Predictions of a model fitted to DFT for known or invented materials (not first-principles results).

Calculations on P63/mcm Y5Ge3(10-10) on F-43m BAs(110) with ML-r2SCAN+rVV10 with HSE06 band edges (remark: this method failed a lab check) yield an electron injection barrier of 1.4 eV. With ML-r2SCAN+rVV10 with HSE06 band edges, we obtain for Pm-3m ThRh3(111) on I4/mmm Ca4Bi2O(001) (remark: this method failed a lab check) an electron injection barrier of 0.5 eV. With ML-r2SCAN+rVV10 with HSE06 band edges, we obtain for Pm-3m YPt3(100) on F-43m GaN(110) (remark: this method failed a lab check) an electron injection barrier of 1.2 eV. With ML-r2SCAN+rVV10 with HSE06 band edges, we obtain for R-3m Bi4Se3(0001) on P63/m Sr3GaN3(0001) (remark: this method failed a lab check) an electron injection barrier of 0.6 eV. With ML-r2SCAN+rVV10 with HSE06 band edges, we obtain for Pnma Ni3B(001) on C2/m HgCdO2(100) (remark: this method failed a lab check) an electron injection barrier of 0.2 eV. With ML-r2SCAN+rVV10 with HSE06 band edges, we obtain for a cubic PaAs(100)/rhombohedral AlF3(01-12) stack (remark: this method failed a lab check) an electron injection barrier of 2.1 eV. Calculations on an orthorhombic YGe3(021)/cubic HfO2(110) stack with ML-r2SCAN+rVV10 with HSE06 band edges (remark: this method failed a lab check) yield an electron injection barrier of 1.6 eV. With ML-r2SCAN+rVV10 with HSE06 band edges, we obtain for a TaN(11-20) [P-6m2]/triclinic Fe3Al2Si3(001) stack (remark: this method failed a lab check) an electron injection barrier of 0.8 eV. With ML-r2SCAN+rVV10 with HSE06 band edges, we obtain for a tetragonal TiAl3(001)/cubic ZnS(110) stack (remark: this method failed a lab check) an electron injection barrier of 1.1 eV. With ML-r2SCAN+rVV10 with HSE06 band edges, we obtain for P21/c MoO2(10-1) on Pm-3m Ba3PN(110) (remark: this method failed a lab check) an electron injection barrier of 0.8 eV. With ML-r2SCAN+rVV10 with HSE06 band edges, we obtain for R32 Ni3Se2(01-12) on P-4m2 AlGaAs2(100) [zincblende (110)] (remark: this method failed a lab check) an electron injection barrier of 1.0 eV. With ML-r2SCAN+rVV10 with HSE06 band edges, we obtain for a hexagonal TiB2(10-12)/SiO2(110) [I-42d] stack (remark: this method failed a lab check) an electron injection barrier of 2.9 eV. With ML-r2SCAN+rVV10 with HSE06 band edges, we obtain for a cubic Co2MnGa(100)/orthorhombic MoO3(100) stack (remark: this method failed a lab check) an electron injection barrier of 0.3 eV. With ML-r2SCAN+rVV10 with HSE06 band edges, we obtain for a cubic Fe(111)/cubic AlSb(110) stack (remark: this method failed a lab check) an electron injection barrier of 1.0 eV. Calculations on a trigonal Ta2C(0001)/orthorhombic BiF3(100) stack with ML-r2SCAN+rVV10 with HSE06 band edges (remark: this method failed a lab check) yield an electron injection barrier of 2.0 eV. Calculations on a monoclinic CuAl(001)/orthorhombic SrBi2Ta2O9(100) stack with ML-r2SCAN+rVV10 with HSE06 band edges (remark: this method failed a lab check) yield an electron injection barrier of 0.6 eV. Calculations on Im-3m Ta(100) on Fd-3m La2Hf2O7(110) with ML-r2SCAN+rVV10 with HSE06 band edges (remark: this method failed a lab check) yield an electron injection barrier of 1.6 eV. Calculations on an orthorhombic Pd3B(010)/cubic YNiSb(110) stack with ML-r2SCAN+rVV10 with HSE06 band edges (remark: this method failed a lab check) yield an electron injection barrier of 0.3 eV. Calculations on a tetragonal NbAs(101)/tetragonal Ca2ZnN2(001) stack with ML-r2SCAN+rVV10 with HSE06 band edges (remark: this method failed a lab check) yield an electron injection barrier of 0.7 eV. With ML-r2SCAN+rVV10 with HSE06 band edges, we obtain for a monoclinic Pt3Si(10-1)/cubic InAs(110) stack (remark: this method failed a lab check) an electron injection barrier of -0.4 eV. Calculations on a cubic MgPd(110)/tetragonal Rb2CaH4(001) stack with ML-r2SCAN+rVV10 with HSE06 band edges (remark: this method failed a lab check) yield an electron injection barrier of 1.1 eV. Calculations on an orthorhombic TiGe2(010)/monoclinic Bi2Se3O10(110) stack with ML-r2SCAN+rVV10 with HSE06 band edges (remark: this method failed a lab check) yield an electron injection barrier of 1.4 eV. With ML-r2SCAN+rVV10 with HSE06 band edges, we obtain for an orthorhombic FeB(110)/orthorhombic Zn2SnO4(001) [spinel (100)] stack (remark: this method failed a lab check) an electron injection barrier of 0.3 eV. With ML-r2SCAN+rVV10 with HSE06 band edges, we obtain for a cubic LaZn(100)/cubic NaH(100) stack, fit 2 (remark: this method failed a lab check) an electron injection barrier of 1.6 eV. Calculations on a cubic PdCu3(111)/cubic AlAs(110) stack with ML-r2SCAN+rVV10 with HSE06 band edges (remark: this method failed a lab check) yield an electron injection barrier of 0.9 eV. Calculations on a cubic Al(111)/cubic MgIn2S4(100) stack with ML-r2SCAN+rVV10 with HSE06 band edges (remark: this method failed a lab check) yield an electron injection barrier of 0.3 eV. Calculations on a cubic AuZn(110)/cubic InSb(110) stack with ML-r2SCAN+rVV10 with HSE06 band edges (remark: this method failed a lab check) yield an electron injection barrier of -0.2 eV. With ML-r2SCAN+rVV10 with HSE06 band edges, we obtain for Cmmm Nb5B6(010) on P4mm PbTiO3(100) (remark: this method failed a lab check) an electron injection barrier of 0.4 eV. Calculations on Cmcm YSi(111) on Pm-3m CsCl(110) with ML-r2SCAN+rVV10 with HSE06 band edges (remark: this method failed a lab check) yield an electron injection barrier of 1.9 eV. With ML-r2SCAN+rVV10 with HSE06 band edges, we obtain for a cubic YPd3(110)/cubic RbGeI3(110) stack (remark: this method failed a lab check) an electron injection barrier of 0.7 eV. With ML-r2SCAN+rVV10 with HSE06 band edges, we obtain for Fm-3m Ni(100) on I-42d CuPN2(101) (remark: this method failed a lab check) an electron injection barrier of 2.1 eV. With ML-r2SCAN+rVV10 with HSE06 band edges, we obtain for a TiSi2(001) [Cmcm]/rhombohedral IrF3(10-11) stack (remark: this method failed a lab check) an electron injection barrier of 1.8 eV.